Estimates for ideal, clean interfaces

Im-3m W(100) on Pm-3m HoRh(110) | ML-r2SCAN+rVV10 | work of separation: 3.96 J/m2
F-43m BP(110) on P213 OsSi(100) | ML-r2SCAN+rVV10 | work of separation: 2.89 J/m2